Machine-learning estimates, not calculations

Within surrogate r2SCAN+rVV10, the Si-ended 312 MAX-type Ti3SiC2(0001)/Ru(0001) interface (remark: this method has passed no lab check, and failed one on pairs that react) is found to have a work of separation of 5.06 J/m².
a Co2Al9(101)/Mo3Ga(111) junction was studied in surrogate r2SCAN+rVV10, where its work of separation equals 4.31 J/m².
Within surrogate r2SCAN+rVV10, the andalusite-type Al2SiO5(001)/Au(111) interface (remark: this method failed a lab check: a work of adhesion's change between two substrates) is found to have a work of separation of 0.65 J/m².
Within surrogate r2SCAN+rVV10, a LaCd(100)/HfSi(110) junction is found to have a work of separation of 2.37 J/m².
Within surrogate r2SCAN+rVV10, Cmcm CaAg(010) on P63/mmc Hf(10-10) is found to have a work of separation of 1.96 J/m².
a MoP(0001)/ThSe(100) junction was studied in surrogate r2SCAN+rVV10, where its work of separation equals 2.7 J/m².
Pnnm CuSe2(001) on Pm-3m TiRu(100) was studied in surrogate r2SCAN+rVV10, where its work of separation equals 3.9 J/m².
a CuInTe2(103)/AgAlO2(10-10) junction was studied in surrogate r2SCAN+rVV10, where its work of separation equals 0.5 J/m².
Within surrogate r2SCAN+rVV10, a Sr3GeO(010)/BeO(11-20) junction is found to have a work of separation of 1.06 J/m².
C2/m Nb6C5(021) on Im-3m Mo(110) was studied in surrogate r2SCAN+rVV10, where its work of separation equals 3.86 J/m².
P42/mnm CrO2(110) on Fm-3m Pb(111) was studied in surrogate r2SCAN+rVV10, where its work of separation equals 1.11 J/m².
an Au(111)/Zr5Ge3(0001) junction was studied in surrogate r2SCAN+rVV10, where its work of separation equals 3.6 J/m².